Surrogate-model predictions for materials that may not exist

We ran ML-r²SCAN+rVV10 on Se3SrTh2 (0 1 7) (Immm) and found that its work function is 2.41 eV.